Neural-network predictions for possibly hypothetical materials:

## Mg7Co3 [C2/m]
ML-r²SCAN results
plasma energy: 2.95 eV

## OsPdSb6 [Pn-3]
ML-r²SCAN results
plasma energy: 1.35 eV

## Mn4Zn3Cu2Pd7Pt [Cmcm]
ML-r²SCAN results
plasma energy: 4.17 eV

## Li2CaAl [Fm-3m]
ML-r²SCAN results
plasma energy: 5.26 eV

## Ba4Sr8InPt3 [P-62m]
ML-r²SCAN results
plasma energy: 1.51 eV

## Y6Zn4NiAu [I4mm]
ML-r²SCAN results
plasma energy: 3.35 eV

## Sc4CS3 [C2/m]
ML-r2SCAN+rVV10 results
plasma energy: 4.05 eV

## Ba7Sr21Cu3Au29 [Pbcn]
ML-r²SCAN results
plasma energy: 2.69 eV